Learned estimates of DFT results for real and hypothetical materials (not simulated directly).

[ML-r2SCAN meta-GGA] Fe10Cu3Te3W2 (space group P3m1): volume per atom = 16.3 Å^3/atom
[ML-r2SCAN and HSE06] Sr4SnO7 (space group No. 4): highest longitudinal piezoelectric charge constant d = 4.2 pC/N
[ML-r2SCAN meta-GGA] AgTeS2 (space group No. 139): imaginary part of the dielectric constant at a wavelength of 633 nm = 6.8
[ML-r2SCAN+rVV10] PtCrSe4 (space group P2/m): stiffness matrix element C66 = 22.6 GPa